1. a-Si₁₁As₂₅Sb₁₄Te₃₉Se₁₁: an ML model of a learned potential specific mass 4.95 g cm⁻³
2. Sb₂Te₄Rh₉(012) surface (space group P2₁/m, No. 11): ML-r2SCAN WF 4.61 eV
3. Pt(001)/BeAl₂O₄(100) (olivine structure) interface: ML-r²SCAN+rVV10 with HSE06 band edges electron Schottky barrier 5.72 eV
4. R-3 Y6WO12(01-12) on P63/mmc MoTe2(0001): ML-r²SCAN+rVV10 with HSE06 band edges valence band offset Ev(Y₆WO₁₂) − Ev(MoTe₂) -1.35 eV
5. Pt₂AgAu(131) surface (space group C2/m, No. 12): ML-r2SCAN WF 5.21 eV
6. SrLaYO₄(120) surface (space group Pnma, No. 62), from the bulk band edges: ML-HSE06 ionization energy 5.55 eV
7. Au6Pd7Al16 (space group Fm-3m), (111) surface: ML-r²SCAN+rVV10 surface energy γ 1.38 J/m^2
8. tetragonal CuGaSe₂(103) on monoclinic ZrSe₃(001): ML-r²SCAN+rVV10 (remark: this method failed a lab check) work per unit area to separate the interface into two free surfaces 0.26 J/m^2
9. Cu12Mo4O17 (space group R-3m): ML-r²SCAN+U ΔHf -1.16 eV per atom
10. GaAs/In0.5Al0.5As0.9375Sb0.0625 on AlAs0.75P0.25(001): ML-HSE06 + SOC (remark: this method failed a lab check) conduction band offset Ec(In₀.₅Al₀.₅As₀.₉₃₇₅Sb₀.₀₆₂₅) − Ec(GaAs) -0.01 eV
11. Mg₃Sc₃Ga₆Cu₄Ir₈ (space group P3m1, No. 156): ML-r2SCAN bulk elastic modulus 161 GPa
12. Gd4Zr3O12 (space group P-1), Gd migration by the vacancy mechanism, charge: 2, path: the easiest: ML-HSE06 on a learned potential's paths diffusion barrier 2.82 eV
13. BeV₂O₄ (space group P2₁/c, No. 14): ML-r²SCAN+U shear modulus G 113 GPa
14. V4RuPt7 (space group Cmm2): ML-r2SCAN bulk elastic modulus 249 GPa
15. Ag₂NpO₃ (space group C2/m, No. 12): ML-r2SCAN mh 6.5 m₀
16. Ag₂Ru₂O₇ (space group Fd3̄m, No. 227): ML-r2SCAN bulk elastic modulus 178 GPa
17. P21/c MoO2(10-1) on P63mc InN(10-10): ML-r²SCAN+rVV10 with HSE06 band edges (remark: this method failed a lab check) electron Schottky barrier -0.67 eV
18. YZrFe₆B₄(122) surface (space group Pmmm, No. 47): ML-r2SCAN ΔE_S* (r2SCAN) -3.15 eV
19. NiSO4 (space group Cmcm): ML-r²SCAN+U+rVV10 bulk elastic modulus 98 GPa
20. a-(MgO)₀.₈₉₅(Lu₂O₃)₀.₀₅₃(SrO)₀.₀₅₃: ML-r2SCAN (remark: a learned potential made the glass) dielectric constant κ (static) 11.0
21. Hf₆OsTe₂ (space group P6̄2m, No. 189): ML-r2SCAN bulk elastic modulus 132 GPa
22. monoclinic SrGa₄O₇(100) on tetragonal AlInP₂(100) [zincblende (110)]: ML-r²SCAN+rVV10 (remark: this method failed a lab check) work per unit area to separate the interface into two free surfaces 1.80 J/m^2
23. Ga(010)/Pt₂Si(100) (ThH2 structure) interface: ML-r²SCAN+rVV10 (remark: this method failed a lab check) reversible work per unit area to separate the interface into two free surfaces 2.62 J/m^2
24. NdZnAsO (space group P4/nmm, No. 129): ML-HSE06 high-frequency relative permittivity 8.6
25. a-Mg₄₆Te₃₆Se₁₈: ML-r²SCAN+rVV10 (remark: a learned potential made the glass) elastic modulus 36.8 GPa
26. Pd(111)/MgWO₄(010) (wolframite structure) interface: ML-r²SCAN+rVV10 with HSE06 band edges electron Schottky barrier 1.37 eV
27. Sr₃BrCl₅(101̄) surface (space group C2/m, No. 12): ML-r²SCAN+rVV10 ionization energy 7.14 eV
28. Ba4Mg8Al3In4Ga (space group I4mm): ML-r2SCAN predicted bandgap 0.00 eV
29. Ti2Pd on Si(110): ML-r2SCAN areal energy density of the interface 0.03 J/m^2
30. ScNbGa2Pt (space group I-4m2), (001) surface: ML-r2SCAN WF 3.56 eV
31. Ca₄BiI₅ (space group C2/m, No. 12), silver interstitial: an ML model of the study of a defect (r²SCAN+rVV10, against HSE06's band edges) (remark: further charges may be stable) energy of formation of the defect with the Fermi energy at the gap centre, in the growth limit that favours it 1.04 eV
32. a-Hf₀.₅₉Zr₀.₄₁O₁.₅₃N₀.₃₁₃: ML-r²SCAN with HSE06's shift (remark: a learned potential made the glass; this method failed a lab check) predicted optical gap E_opt from Tauc extrapolation 3.85 eV